Surrogate-model predictions

## ferroelectric orthorhombic HfO2, cobalt–carbon complex (Co_i–C_i)
ML-estimated hybrid DFT (HSE06) results
remark: shallow levels aren't counted
(−3/−4) defect level above the top of the valence band: 6.08 eV

## Si, lithium–chlorine complex (Li_i–Cl_i)
estimated hybrid DFT (HSE06) results
remark: shallow levels aren't counted
(+2/+1) defect level above the top of the valence band: 0.67 eV